Crystal  Symmetry  Method  Bulk modulus K [GPa]
TaNb6Ru  I4/mmm  ML-r2SCAN  198
BeCd2HgTe4Se6S2  Pmm2  ML-r²SCAN+rVV10  31
LiPd3W2  P21/m  ML-r2SCAN  185
Na2AsS3  C2/m  ML-r²SCAN+rVV10  24
SrGeIrO6  P-31c  ML-r2SCAN  114
BaSrMnTe3  Pnma  ML-r²SCAN+rVV10  33
BaPu2N3  I4/mmm  ML-r2SCAN  112
Na4Si6Ag2Sn3O21  P21/c  ML-r2SCAN  95